Output of a DFT surrogate for known or invented materials (not simulated directly):

At the ML-DFT-r2SCAN level, KNa2PO4 (Pmn21, #31) shows a K_0 of 48.9 GPa. According to ML-DFT-r2SCAN, ScZr2C3Mg3 (Amm2, #38) has a shear modulus G of 74 GPa. According to ML-DFT-HSE06, Ca4Ti3O10 (I4/mmm) has an estimated band gap E_g of 3.46 eV. According to ML-DFT-r2SCAN, the Sr3SnO4(210) surface (Pm-3m, #221) has a specific surface energy of 0.63 J/m^2. According to ML-r²SCAN+rVV10, CsYCoSe3 (Cmcm, #63) has a hole eff. mass of 1.23 mₑ. At the ML-DFT-r2SCAN level, MgBaS2 (Pna21, #33) shows an estimated band gap E_g of 3.31 eV. According to ML-DFT-r2SCAN, a-(In2O3)0.639(WO3)0.23(SiO2)0.131 (remark: a learned potential made the glass) has an ε_s of 15.8. At the ML-r²SCAN+rVV10 with HSE06 band edges level, P63/mcm Sc5Si3(10-10) on P-6m2 InSe(0001) (remark: this method failed a lab check) shows a barrier height Φ_Bn of 0.72 eV. According to ML-DFT-r2SCAN, Ba3Zn3Ga3Rh2Au4 (I-4m2, #119) has an electron-phonon resistivity at 300 K of 47 uOhm cm. At the ML-DFT-r2SCAN level, Ca4RhTi3O12 (C2/m, #12) shows an E_f of -3.03 eV/atom. At the ML-r²SCAN+U level, the V_O (q = 0) defect in UMn2TlO6 (Pm-3m, #221) (O-rich) shows a ΔE_f of 3.51 eV. At the ML-r²SCAN+U level, La2AlGaO6 (P21/c, #14) shows an E_f of -3.37 eV/atom. According to ML-DFT-r2SCAN, Cd3CoS4 (P-43m) (at 300 K) has an isotopically pure lattice thermal conductivity of 13.6 W/(m K). At the ML-r²SCAN+rVV10 level, Cs2SeCl6 (Fm-3m) (remark: without LO-TO splitting) shows a highest phonon wavenumber at q = 0 (without LO–TO splitting) of 288 cm⁻¹. At the ML-DFT-r2SCAN level, Cu3Ca on amorphous SiO2 (remark: a learned potential made the glass) shows a work of separation with slabs frozen at the interface geometry of 1.92 J/m^2. According to ML-DFT-HSE06, a-(Sc2O3)0.306(Ta2O5)0.194(SiO2)0.387(La2O3)0.113 (remark: a learned potential made the glass) has an estimated bandgap with tail states of 5.22 eV. According to ML-DFT-r2SCAN, Pa2TcGa (Fm-3m, #225) has an E_f of -0.27 eV/atom. According to ML-DFT-HSE06, GdHg4BiB2O10 (Cm) has a high-frequency dielectric constant of 4.45. At the ML-r²SCAN+rVV10 level, Ca3Al3AgTe3P2 (P2/m, #10) shows an estimated band gap E_g of 0.61 eV. According to ML-r²SCAN+rVV10 with HSE06 band edges, monolayer ZrSe2 on NbN(100) (remark: this method failed a lab check) has a barrier height Φ_Bn of 0.21 eV. At the ML-DFT-r2SCAN level, the Sc10Cu4PtRh2(100) surface (P-1, #2) shows a specific surface energy of 1.41 J/m^2. According to ML-r²SCAN with HSE06 band edges, the Be_B defect in RbNa2BO3 (Pmmn, #59) (remark: further charges may be stable) has a trap level E_t − E_v (0/-) of 2.20 eV. According to ML-r²SCAN+rVV10, the Cs3NaW2S8(01-13) surface (P-3m1, #164) has an IP of 5.34 eV. According to ML-r²SCAN with HSE06 band edges, the Ta_i defect in Ta2Ni3Se8 (Pbam, #55) (at the defect's most favorable μ limit) (remark: further charges may be stable) has a formation energy with the Fermi level at midgap of 2.30 eV.